Approximate values: calculated results with some random noise added.

Method: approximate HSE06; property: binding energy (positive if they attract) (between neutral defects); structure: vanadium (V, which isn't a vacancy) on Si's site next to interstitial F in 4H-SiC (P63mc); value: about 2.15 eV.
For a Σ19(331) grain boundary in Cu with S for its tight atom, we find the approximate LDA (Quantum ESPRESSO, on a learned potential's structure, mesh ang: 32) segregation energy per defect to be about -0.54 eV.
Our approximate r2SCAN+rVV10 with HSE06 band edges estimate of the conduction offset (film less substrate) for I4/mmm Bi2O2Te(101) on P-3m1 La2O3(01-11) is -3.3 eV.
At the approximate r2SCAN+rVV10 with HSE06 band edges level, the electron barrier from the lower sheet into the upper for a vertical LaOBr/In2Se3-tet heterostructure of monolayers is 1.8 eV.
The value we adopt for the approximate r²SCAN segregation energy (from the interior of Si) of substitutional Sb on Ge or Si sites at the Si₀.₇₅Ge₀.₂₅/Si(001) interface (0.84 × 10¹⁴ atoms per square centimeter) (remark: the alloy is an ordered stand-in) is about -0.06 eV.
